Machine-learning estimates, not calculations

Compound  Theory  Remark  Result
MoTe₂(0001) [P6₃/mmc] with an InGaSb₂(100) [P-4m2] [zincblende (110)] overlayer  estimated r2SCAN+rVV10  -  work per unit area to separate the interface into two free surfaces 0.26 J m⁻²
NaScO₂(0001) [R-3m] with a CoSi(111) [P2₁3] overlayer  estimated r2SCAN+rVV10  this method failed a lab check: work of separation  work per unit area to separate the interface into two free surfaces 0.92 J m⁻²
Cu₃VSe₄(100) [P-43m] with a NaInS₂(10-14) [R-3m] overlayer  estimated r2SCAN+rVV10  -  work per unit area to separate the interface into two free surfaces 0.79 J m⁻²
Fm-3m ScSb(100) on P-3m1 SrMg2Bi2(0001)  estimated r2SCAN+rVV10  this method failed a lab check: work of separation  work per unit area to separate the interface into two free surfaces 0.85 J m⁻²
PrCd(111) [Pm-3m] with an Al(111) [Fm-3m] overlayer  estimated r2SCAN+rVV10  -  work per unit area to separate the interface into two free surfaces 1.97 J m⁻²
P63/mmc NiSb(10-11) on P42/ncm AuBr(001)  estimated r2SCAN+rVV10  this method failed a lab check: work of separation  work per unit area to separate the interface into two free surfaces 0.69 J m⁻²
LiGa(110) [Fd-3m] with a Ti(0001) [P6₃/mmc] overlayer  estimated r2SCAN+rVV10  -  work per unit area to separate the interface into two free surfaces 2.74 J m⁻²
RhSi(111) [P2₁3] with a Nb(100) [Im-3m] overlayer  estimated r2SCAN+rVV10  -  work per unit area to separate the interface into two free surfaces 4.71 J m⁻²
Y₅Si₃(10-10) [P6₃/mcm] with a ScNi₂(111) [Fd-3m] overlayer  estimated r2SCAN+rVV10  -  work per unit area to separate the interface into two free surfaces 3.49 J m⁻²
SrMg₂As₂(10-11) [P-3m1] with a RbTbS₂(10-14) [R-3m] overlayer  estimated r2SCAN+rVV10  -  work per unit area to separate the interface into two free surfaces 0.69 J m⁻²
P6/mmm YCu5(0001) on R-3m Ba3V2O8(0001)  estimated r2SCAN+rVV10  this method failed a lab check: work of separation  work per unit area to separate the interface into two free surfaces 0.8 J m⁻²
Pt₆Si₅(001) [P2₁/m] with a NbAs(001) [I4₁md] overlayer  estimated r2SCAN+rVV10  -  work per unit area to separate the interface into two free surfaces 4.13 J m⁻²
Fm-3m PbSe(110) on Fd-3m La2Hf2O7(110)  estimated r2SCAN+rVV10  -  work per unit area to separate the interface into two free surfaces 0.49 J m⁻²
P4/nmm BiOBr(001) on Fm-3m AgBr(100)  estimated r2SCAN+rVV10  -  work per unit area to separate the interface into two free surfaces 0.47 J m⁻²
Cu₆Sn₅(110) [C2/c] with a ZrN(100) [Fm-3m] overlayer  estimated r2SCAN+rVV10  -  work per unit area to separate the interface into two free surfaces 1.61 J m⁻²
AgGaS₂(101) [I-42d] with a LaRh₂(100) [Fd-3m] overlayer  estimated r2SCAN+rVV10  this method failed a lab check: work of separation  work per unit area to separate the interface into two free surfaces 2.37 J m⁻²
R-3m Bi(0001) on R-3m RbYS2(10-14)  estimated r2SCAN+rVV10  this method failed a lab check: work of separation  work per unit area to separate the interface into two free surfaces 0.32 J m⁻²
NbRu(101) [P4/mmm] with a Ru₂B₃(10-12) [P6₃/mmc] overlayer  estimated r2SCAN+rVV10  -  work per unit area to separate the interface into two free surfaces 5.49 J m⁻²
Pa-3 PdAs2(111) on P63/mcm Y5Si3(0001)  estimated r2SCAN+rVV10  -  work per unit area to separate the interface into two free surfaces 3.38 J m⁻²
NdSe(100) [Fm-3m] with a PdHg(101) [P4/mmm] overlayer  estimated r2SCAN+rVV10  -  work per unit area to separate the interface into two free surfaces 1.63 J m⁻²
Co(111) [Fm-3m] with a Ti₃O(10-11) [P-31c] overlayer  estimated r2SCAN+rVV10  -  work per unit area to separate the interface into two free surfaces 4.09 J m⁻²
BaZnOS(110) [Cmcm] with a Ti₂GaC(10-10) [P6₃/mmc] overlayer  estimated r2SCAN+rVV10  this method failed a lab check: work of separation  work per unit area to separate the interface into two free surfaces 2.48 J m⁻²
YF₃(010) [Pnma] with a CoSi(100) [P2₁3] overlayer  estimated r2SCAN+rVV10  this method failed a lab check: work of separation  work per unit area to separate the interface into two free surfaces 0.44 J m⁻²
Y(0001) on SiC(10−10) (4H structure)  estimated r2SCAN+rVV10  this method failed its lab check  reversible work per unit area to separate the interface into two free surfaces 3.68 J m⁻²